This document contains no calculations or measurements, only machine-learned estimates of what each named method would give. Some random noise has been added.

For a system consisting of the complex formed when B at an interstitial site joins the vacancy-centred Sn2V cluster in germanium, the estimated HSE06 neutral-interstitial binding energy is about 5.0 eV.
Estimated HSE06 pair stabilization energy (energy saved by combining two neutral defects into a neutral complex) for a pair of adjacent defects in SiGe comprising interstitial C and one Fe atom in place of a host Si atom: 2.2 eV.
If you need the interstitial trapping energy (energy before capture minus energy after, neutral charge states throughout) for the Ni interstitial held at the vacancy-dopant cluster N2V in Ge, estimated HSE06 gives about 2.3 eV.
The incremental binding energy (separate cluster and interstitial minus the combined complex, all neutral) obtained with estimated HSE06 for the complex formed when an interstitial Li atom joins a monovacancy with three S substituted in its first shell in germanium is 1.65 eV.
For one Ag atom in an interstitial position added to the dopant-decorated vacancy C2V in germanium (remark: all defects neutral), the estimated HSE06 stepwise interstitial binding energy is 4.3 eV.
The value we adopt for the estimated HSE06 stepwise interstitial binding energy of one Au atom in an interstitial position added to the dopant-decorated vacancy Te4V in Si (Fd-3m) (remark: all defects neutral) is 0.9 eV.
Within the estimated HSE06 approximation, the defect-pair binding energy (all species neutral, positive for attraction) for a complex of Sr substituting for Si and Zn at a site normally held by Si at nearest-neighbour separation in SiGe, ordered as zinc blende (the real alloy is random) takes the value 0.69 eV.
The value we adopt for the estimated HSE06 incremental binding energy (separate cluster and interstitial minus the combined complex, all neutral) of the dopant-decorated vacancy Sn2V in Si (Fd-3m) with interstitial B attached is about 6.1 eV.
